Learned estimates of DFT results for known or invented materials (not calculations):

ML-DFT-r2SCAN run on lithium trisilicate (#57), neutral silicon monovacancy (VSi), under silicon-rich conditions finished: change in total magnetic moment = 0.16 Bohr magnetons
ML-DFT-r2SCAN run on calcium metaantimonate (#162), neutral antimony monovacancy (VSb), under antimony-rich conditions finished: change in total magnetic moment = 1.04 Bohr magnetons
ML-DFT-r2SCAN run on Sr2MoSi2O8 (#100), neutral oxygen monovacancy (VO), under oxygen-rich conditions finished: change in total magnetic moment = 0.08 Bohr magnetons
ML-DFT-r2SCAN run on Na3LiRe4Si4O24 (#1), neutral oxygen monovacancy (VO), under oxygen-rich conditions finished: change in total magnetic moment = 0.01 Bohr magnetons
ML-DFT-r2SCAN run on NbNiP (#189), neutral phosphorus monovacancy (VP), under phosphorus-rich conditions finished: change in total magnetic moment = -0.01 Bohr magnetons
ML-DFT-r2SCAN run on zinc cyanamide (#91), neutral carbon monovacancy (VC), under carbon-rich conditions finished: change in total magnetic moment = 1.30 Bohr magnetons
ML-DFT-r2SCAN run on Nb7Si4As4 (#71), neutral arsenic monovacancy (VAs), under arsenic-rich conditions finished: change in total magnetic moment = 0.00 Bohr magnetons
ML-DFT-r2SCAN run on BaTi(PO4)2 (C2/c), neutral O vacancy, O-rich finished: change in total magnetic moment = 0.00 Bohr magnetons
ML-DFT-r2SCAN run on GdLaO3 (Pnma), neutral O vacancy, O-rich finished: change in total magnetic moment = 0.00 Bohr magnetons
ML-DFT-r2SCAN run on SrEu3Sn12Sb4 (Pm-3m), neutral Sn vacancy, Sn-rich finished: change in total magnetic moment = 0.02 Bohr magnetons
ML-DFT-r2SCAN run on BaPd5Ga2 (#71), neutral palladium monovacancy (VPd), under palladium-rich conditions finished: change in total magnetic moment = 0.00 Bohr magnetons
ML-DFT-r2SCAN run on ErGeTaO6 (P42nm), neutral O vacancy, O-rich (remark: 4f moments left out) finished: change in total magnetic moment = 0.00 Bohr magnetons
ML-DFT-r2SCAN run on SrNi2Al9 (#70), neutral nickel monovacancy (VNi), under nickel-rich conditions finished: change in total magnetic moment = 0.00 Bohr magnetons
ML-r²SCAN+rVV10 run on NHF4 (#14), neutral fluorine monovacancy (VF), under fluorine-rich conditions finished: change in total magnetic moment = 0.93 Bohr magnetons
ML-DFT-r2SCAN run on CuTaO3 (#12), neutral tantalum monovacancy (VTa), under tantalum-rich conditions finished: change in total magnetic moment = 2.16 Bohr magnetons
ML-DFT-r2SCAN run on Ti11Si5 (Pm-3m), neutral Si vacancy, Si-rich finished: change in total magnetic moment = 0.03 Bohr magnetons